PtS2 (P-3m1), temperature: 300 K by ML-r²SCAN+rVV10 => isotopically pure lattice thermal conductivity 97 W/(m K)
MgHgTe2 (R3m), temperature: 300 K by ML-r2SCAN meta-GGA => isotopically pure lattice thermal conductivity 1.70 W/(m K)
Cs9Mn2Co4F21 (Pm), temperature: 300 K by ML-r²SCAN+U => isotopically pure lattice thermal conductivity 0.64 W/(m K)
Ba4SiP4 (P4_2/nmc), temperature: 300 K by ML-r²SCAN+rVV10 => isotopically pure lattice thermal conductivity 2.10 W/(m K)
Gd2Mg3Bi4O12 (Cmcm), temperature: 300 K by ML-r2SCAN meta-GGA => isotopically pure lattice thermal conductivity 2.72 W/(m K)
Zn6Ge2SiO12 (P-1), temperature: 300 by ML-r2SCAN meta-GGA => mean lattice thermal conductivity with one isotope of each element at 300 K by the Boltzmann equation in r2SCAN 5.3 W/(m K)
fergusonite CaMoO4, temperature: 300 K by ML-r2SCAN meta-GGA => isotopically pure lattice thermal conductivity 3.3 W/(m K)
HfTi3O8 (C222), temperature: 300 by ML-r2SCAN meta-GGA => mean lattice thermal conductivity with one isotope of each element at 300 K by the Boltzmann equation in r2SCAN 6.1 W/(m K)
Sr5As2S2 (R-3m), at 300 K by ML-r2SCAN meta-GGA => isotopically pure lattice thermal conductivity 2.12 W/(m K)
YSn4Ta3O13 (P1), temperature: 300 K by ML-r2SCAN meta-GGA => isotopically pure lattice thermal conductivity 1.59 W/(m K)
In3BS6 (R-3), at 300 K by ML-r2SCAN meta-GGA => isotopically pure lattice thermal conductivity 1.87 W/(m K)
SrSc2F8 (C2/m) by ML-r2SCAN meta-GGA => mean lattice thermal conductivity with one isotope of each element at 300 K by the Boltzmann equation in r2SCAN 2.96 W/(m K)
Ba2(SO4)2·H2O (P3_1), temperature: 300 K by ML-r2SCAN meta-GGA => isotopically pure lattice thermal conductivity 0.95 W/(m K)
LiMoO2 (Cmc2_1), temperature: 300 K by ML-r2SCAN meta-GGA => isotopically pure lattice thermal conductivity 12.6 W/(m K)
Li2Se (Fm-3m), temperature: 300 K by ML-r²SCAN+rVV10 => isotopically pure lattice thermal conductivity 13.4 W/(m K)
Ag3TaO2S2 (Cmm2), temperature: 300 K by ML-r²SCAN+rVV10 => isotopically pure lattice thermal conductivity 0.73 W/(m K)
RbLiAg2Ge2S6 (P4cc), temperature: 300 by ML-r2SCAN meta-GGA => mean lattice thermal conductivity with one isotope of each element at 300 K by the Boltzmann equation in r2SCAN 0.44 W/(m K)
LiY3Ti2O9 (Pc), temperature: 300 K by ML-r2SCAN meta-GGA => isotopically pure lattice thermal conductivity 3.18 W/(m K)
Na6WN4 (P4_2/nmc), temperature: 300 K by ML-r2SCAN meta-GGA => isotopically pure lattice thermal conductivity 4.3 W/(m K)
ZnGa2Se2S2 (C2), temperature: 300 K by ML-r²SCAN+rVV10 => isotopically pure lattice thermal conductivity 11.6 W/(m K)
Sr4In2S5 (R-3m), temperature: 300 K by ML-r2SCAN meta-GGA => isotopically pure lattice thermal conductivity 2.03 W/(m K)
Ge5Sb2Te15Au14S7 (Cm), temperature: 300 K by ML-r²SCAN+rVV10 => isotopically pure lattice thermal conductivity 0.56 W/(m K)
Cs2K3Rb3Sb4O10 (Cm) by ML-r2SCAN meta-GGA => mean lattice thermal conductivity with one isotope of each element at 300 K by the Boltzmann equation in r2SCAN 0.67 W/(m K)
Na4Ge4SbP4O22 (P2/c), temperature: 300 K by ML-r2SCAN meta-GGA => isotopically pure lattice thermal conductivity 1.31 W/(m K)